Surrogate-model predictions

ML-estimated hybrid DFT (HSE06) run on beta-Ga2O3 (C2/m), Mn on Ga's site next to interstitial H finished: pair binding energy (neutral defects, positive = bound) = 2.02 eV
surrogate hybrid DFT (HSE06) run on cubic copper oxide Cu2O (Pn-3m, #224), nitrogen–beryllium defect pair (N(O)–Be(i)) finished: pair binding energy (N(O)′ + Be(i)•• → (N(O)–Be(i))•, positive = bound) = 1.96 eV
surrogate hybrid DFT (HSE06) run on 4H-SiC, chlorine–nitrogen defect pair (Cl(Si)–N(C)) finished: pair binding energy (n-type limit, E_F = E_c, positive = bound) = 2.52 eV
estimated hybrid DFT (HSE06) run on c-Si, nitrogen–chromium defect pair (N(Si)–Cr(i)) finished: pair binding energy (N(Si)× + Cr(i)• → (N(Si)–Cr(i))•, positive = bound) = 1.19 eV
surrogate hybrid DFT (HSE06) run on sapphire (Al2O3), selenium–vacancy defect pair (Se(O)–V(Al)) finished: pair binding energy (Se(O)• + V(Al)′ → (Se(O)–V(Al))×, positive = bound) = 4.88 eV
ML-hybrid DFT (HSE06) run on wurtzite GaN, oxygen–lithium defect pair (O(N)–Li(i)) finished: pair binding energy (O(N)• + Li(i)• + 2 e⁻ → (O(N)–Li(i))×, positive = bound) = -0.33 eV
estimated hybrid DFT (HSE06) run on 2H-MoS2 (P6_3/mmc, #194), arsenic–potassium defect pair (As(Mo)–K(i)) finished: pair binding energy (As(Mo)′ + K(i)• → (As(Mo)–K(i))×, positive = bound) = 0.66 eV
estimated hybrid DFT (HSE06) run on MgO (Fm-3m), B on Mg's site next to interstitial vanadium (V, which isn't a vacancy) finished: pair binding energy (B(Mg)× + vanadium(i)× → (B(Mg)–vanadium(i))×, positive = bound) = 3 eV